* Mg2Ge (Fm-3m, #225), Cr-for-Mg substitution, defect formation energy minimized over growth conditions: ML-r2SCAN with HSE06 band edges (remark: further charges may be stable) E_form at the VBM (q = 0) 0.98 eV
* Cu2ZnSiSe4 (Pmn21, #31), Ni-for-Cu substitution, defect formation energy minimized over growth conditions: ML-r2SCAN with HSE06 band edges (remark: further charges may be stable) E_form at the VBM (q = 0) 0.84 eV
* Ag3AsSe4 (Pmn21, #31), N-for-As substitution, defect formation energy minimized over growth conditions: ML-r2SCAN+rVV10 with HSE06 band edges (remark: further charges may be stable) E_form at the VBM (q = 0) 2.67 eV
* HoAgSe2 (I41md), Li on Ag's site, in the growth that favours it most: ML-r2SCAN+rVV10 with HSE06 band edges (remark: further charges may be stable) E_form at the VBM (q = 0) 0.09 eV